Q: What does ML-r2SCAN with HSE06 band edges give for the Sc5Si3/Si(001) interface, with Y segregated at the interface (remark: this method failed a lab check)?
A: The ΦBn is 0.14 eV.